# Learned estimates of DFT results for real and hypothetical materials (not simulated directly)

At the ML-r²SCAN+rVV10 with HSE06 band edges level, the Rb2P3(001)/Ga2AsP(100) [zincblende (110)] interface shows a barrier height for holes going from Rb2P3 to Ga2AsP of 1.07 eV.
At the ML-r²SCAN+rVV10 with HSE06 band edges level, the ScF3(110)/SrMoO4(001) interface shows a barrier height for holes going from ScF3 to SrMoO4 of -2.19 eV.
According to ML-r²SCAN+rVV10 with HSE06 band edges, Pm-3m BaZrO3(110) on R-3m B6P(0001), fit 2 has a barrier height for holes going from BaZrO3 to B6P of -2.36 eV.
At the ML-r²SCAN+rVV10 with HSE06 band edges level, the Li2S(111)/YOF(0001) interface shows a barrier height for holes going from Li2S to YOF of 2.46 eV.
At the ML-r²SCAN+rVV10 with HSE06 band edges level, the AlSb(110)/monoclinic Ga2O3(100) interface shows a barrier height for holes going from AlSb to Ga2O3 of 3.54 eV.
At the ML-r²SCAN+rVV10 with HSE06 band edges level, the Ca3WO6(010)/ZnGa2O4(100) interface shows a barrier height for holes going from Ca3WO6 to ZnGa2O4 of 0.20 eV.
At the ML-r²SCAN+rVV10 with HSE06 band edges level, P63/mmc Li3As(0001) on P63mc ZnS(0001)A shows a barrier height for holes going from Li3As to ZnS of 1.94 eV.
According to ML-r²SCAN+rVV10 with HSE06 band edges, the SiGe(110)/hexagonal MoTe2(0001) interface, lattice match 2 has a barrier height for holes going from SiGe to MoTe2 of 0.36 eV.
According to ML-r²SCAN+rVV10 with HSE06 band edges, the NaCl(100)/Ca4As2O(001) interface, lattice match 2 has a barrier height for holes going from NaCl to Ca4As2O of -4.17 eV.
According to ML-r²SCAN+rVV10 with HSE06 band edges, the rhombohedral Al2O3(01-12)/BaSnF6(01-12) interface has a barrier height for holes going from Al2O3 to BaSnF6 of 2.76 eV.
At the ML-r²SCAN+rVV10 with HSE06 band edges level, C2/m As2Te3(100) on Fm-3m MgO(100) shows a barrier height for holes going from As2Te3 to MgO of 1.64 eV.
At the ML-r²SCAN+rVV10 with HSE06 band edges level, the FeSe2(010)/Zn3Mo2O9(001) interface shows a barrier height for holes going from FeSe2 to Zn3Mo2O9 of 2.18 eV.
According to ML-r²SCAN+rVV10 with HSE06 band edges, the MgMoN2(0001)/NbBO4(100) interface has a barrier height for holes going from MgMoN2 to NbBO4 of 3.97 eV.
According to ML-r²SCAN+rVV10 with HSE06 band edges, the NaBr(100)/La2O2Te(102) interface has a barrier height for holes going from NaBr to La2O2Te of -2.94 eV.
At the ML-r²SCAN+rVV10 with HSE06 band edges level, the BAs(111)B/Zn2SiO4(21-31) interface shows a barrier height for holes going from BAs to Zn2SiO4 of 3.73 eV.
At the ML-r²SCAN+rVV10 with HSE06 band edges level, Cmc21 Bi2GeO5(100) on Pm-3m BaZrO3(110), fit 2 shows a barrier height for holes going from Bi2GeO5 to BaZrO3 of 0.04 eV.